These calculated values have been blurred a little, so none is exact

Compound; Space group; Case; Theory; Remark; Result
tetragonal HfSiO4; I4_1/amd; lanthanum–lanthanum defect pair (La_Hf–La_Hf); approximate hybrid DFT (HSE06); -; (+1/0) charge transition level above the VBM 0.24 eV
zircon-type ZrSiO4; -; oxygen vacancy; approximate hybrid DFT (HSE06); -; acceptor ionization energy (0/-1) 5.89 eV
AlN; -; sulfur–carbon defect pair (S_N–C_N); approximate hybrid DFT (HSE06); -; (+2/+1) charge transition level above the VBM 0.62 eV
2H-WSe2; -; nitrogen substitutional on selenium; approximate hybrid DFT (HSE06); at or just beyond a band edge in HSE06; (+1/0) charge transition level above the VBM 0.16 eV
diamond cubic Si; Fd-3m; interstitial vanadium (V, which isn't a vacancy); approximate hybrid DFT (HSE06); -; (+1/0) charge transition level above the VBM 0.72 eV
beta-Ga2O3; C2/m; silicon–germanium defect pair (Si_Ga–Ge_Ga); approximate hybrid DFT (HSE06); at or just beyond a band edge in HSE06; (+2/0) charge transition level above the VBM 3.98 eV
cubic diamond (C); -; beryllium substitutional; approximate hybrid DFT (HSE06); -; (-1/-2) charge transition level above the VBM 2.82 eV
monoclinic ZrO2; P2_1/c; oxygen–hydrogen defect pair (O_i–H_i); approximate hybrid DFT (HSE06); -; (-1/-3) charge transition level above the VBM 4.62 eV
sinoite (Si2N2O); -; vacancy–fluorine defect pair (V_Si–F_O); approximate hybrid DFT (HSE06); -; (-1/-2) charge transition level above the VBM 2.82 eV
beta-Si3N4; P63/m; O on N's site next to a vacancy of Si; approximate hybrid DFT (HSE06); "the host may rearrange around O_N–v_Si(-1); O_N–v_Si can rearrange into a lower defect"; (-1/-3) charge transition level above the VBM 2.37 eV
MgO; -; vacancy–fluorine defect pair (V_O–F_O); approximate hybrid DFT (HSE06); -; (+3/+2) charge transition level above the VBM 1.73 eV
monoclinic HfO2; P21/c; La on Hf's site next to N on O's site; approximate hybrid DFT (HSE06); "La_Hf–N_O(+4) may not be converged; the host may rearrange around La_Hf–N_O(+3); the host may rearrange around La_Hf–N_O(+4)"; (+4/+3) charge transition level above the VBM 0.55 eV